{"compound": "Cl12K3Rb2TlY2", "space_group": "P2_1/c", "method": "ML-r2SCAN shifted to the HSE06 gap + SOC", "optical anisotropy Δn (589 nm)": 0.0119}
{"compound": "Ac2CoHfO6", "space_group": "P21/c", "method": "ML-r2SCAN+U shifted to the HSE06 gap", "optical anisotropy Δn (589 nm)": 0.0162}
{"compound": "Ga2In2MgO7", "space_group": "Pnma", "method": "ML-r2SCAN shifted to the HSE06 gap", "optical anisotropy Δn (589 nm)": 0.0209}
{"compound": "GdNaRbScTe4", "space_group": "P2/m", "method": "ML-r2SCAN+rVV10 shifted to the HSE06 gap", "optical anisotropy Δn (589 nm)": 0.51}
{"compound": "CrRb3Sc2Se6", "space_group": "P1", "method": "ML-r2SCAN+rVV10 shifted to the HSE06 gap", "optical anisotropy Δn (589 nm)": 0.39}
{"compound": "C12H18AlBrN3P", "space_group": "P-1", "method": "ML-r2SCAN+rVV10 shifted to the HSE06 gap", "optical anisotropy Δn (589 nm)": 0.224}
{"compound": "Ag2Cl6InNa", "space_group": "P-1", "method": "ML-r2SCAN shifted to the HSE06 gap", "optical anisotropy Δn (589 nm)": 0.0219}
{"compound": "Cl2H12N2OSe13Zn", "space_group": "P-1", "method": "ML-r2SCAN+rVV10 shifted to the HSE06 gap", "optical anisotropy Δn (589 nm)": 0.51}
{"compound": "K2S3Ti", "space_group": "P2_1/c", "method": "ML-r2SCAN+rVV10 shifted to the HSE06 gap", "optical anisotropy Δn (589 nm)": 0.46}
{"compound": "BaSrCdSb2", "space_group": "Cmc21", "method": "ML-r2SCAN+rVV10 shifted to the HSE06 gap", "optical anisotropy Δn (589 nm)": 0.214}
{"compound": "S12UY6", "space_group": "R-3", "method": "ML-r2SCAN+rVV10 shifted to the HSE06 gap", "optical anisotropy Δn (589 nm)": 0.063}
{"compound": "AgBr6IrTh", "space_group": "R3c", "method": "ML-r2SCAN+rVV10 shifted to the HSE06 gap", "optical anisotropy Δn (589 nm)": 0.051}
{"compound": "Al2Gd4O11Sc2", "space_group": "P2_1/m", "method": "ML-r2SCAN shifted to the HSE06 gap", "optical anisotropy Δn (589 nm)": 0.39}
{"compound": "Br3ClF8K4Pt2", "space_group": "P-1", "method": "ML-r2SCAN shifted to the HSE06 gap", "optical anisotropy Δn (589 nm)": 0.29}
{"compound": "La5Li6Na9Ni4S30Ti6", "space_group": "P-1", "method": "ML-r2SCAN shifted to the HSE06 gap", "optical anisotropy Δn (589 nm)": 0.39}
{"compound": "CdNa4P2", "space_group": "P2_1/m", "method": "ML-r2SCAN shifted to the HSE06 gap + SOC", "optical anisotropy Δn (589 nm)": 0.61}
{"compound": "Y3PO3", "space_group": "C2/m", "method": "ML-r2SCAN shifted to the HSE06 gap", "optical anisotropy Δn (589 nm)": 0.65}
{"compound": "K5LiAs2", "space_group": "P63/mmc", "method": "ML-r2SCAN+rVV10 shifted to the HSE06 gap", "optical anisotropy Δn (589 nm)": 0.37}
{"compound": "K3PaS8Y3", "space_group": "R-3m", "method": "ML-r2SCAN+rVV10 shifted to the HSE06 gap", "optical anisotropy Δn (589 nm)": 0.220}
{"compound": "K10H9ClCuN2O5", "space_group": "C2/m", "method": "ML-r2SCAN+rVV10 shifted to the HSE06 gap", "optical anisotropy Δn (589 nm)": 0.038}
{"compound": "K6O16P4ScY", "space_group": "C2/c", "method": "ML-r2SCAN shifted to the HSE06 gap", "optical anisotropy Δn (589 nm)": 0.0117}
{"compound": "Se3Sr", "space_group": "Pc", "method": "ML-r2SCAN+rVV10 shifted to the HSE06 gap", "optical anisotropy Δn (589 nm)": 1.13}
{"compound": "Be2FrH8K3", "space_group": "C2/m", "method": "ML-r2SCAN shifted to the HSE06 gap", "optical anisotropy Δn (589 nm)": 0.0115}
{"compound": "Na2Ni3O8Te", "space_group": "C2/m", "method": "ML-r2SCAN+U shifted to the HSE06 gap", "optical anisotropy Δn (589 nm)": 0.66}
{"compound": "Ge2K3LuO7", "space_group": "Ima2", "method": "ML-r2SCAN shifted to the HSE06 gap", "optical anisotropy Δn (589 nm)": 0.0129}
{"compound": "BrClH4Lu2O4", "space_group": "I-4", "method": "ML-r2SCAN+rVV10 shifted to the HSE06 gap", "optical anisotropy Δn (589 nm)": 0.036}
{"compound": "RbB2F7", "space_group": "P21/c", "method": "ML-r2SCAN shifted to the HSE06 gap", "optical anisotropy Δn (589 nm)": 0.0029}
{"compound": "AlGaIn2Se6", "space_group": "C2/c", "method": "ML-r2SCAN+rVV10 shifted to the HSE06 gap", "optical anisotropy Δn (589 nm)": 0.201}
{"compound": "Ag2LiNaS6Ti2", "space_group": "C2/m", "method": "ML-r2SCAN shifted to the HSE06 gap", "optical anisotropy Δn (589 nm)": 0.74}
{"compound": "CrNiO4Rh", "space_group": "P-1", "method": "ML-r2SCAN+U shifted to the HSE06 gap", "optical anisotropy Δn (589 nm)": 0.096}
{"compound": "Cl2Re3Se4Tl", "space_group": "P-1", "method": "ML-r2SCAN+rVV10 shifted to the HSE06 gap", "optical anisotropy Δn (589 nm)": 0.221}
{"compound": "RaSr2SO6(O2)", "space_group": "P2/m", "method": "ML-r2SCAN shifted to the HSE06 gap", "optical anisotropy Δn (589 nm)": 0.035}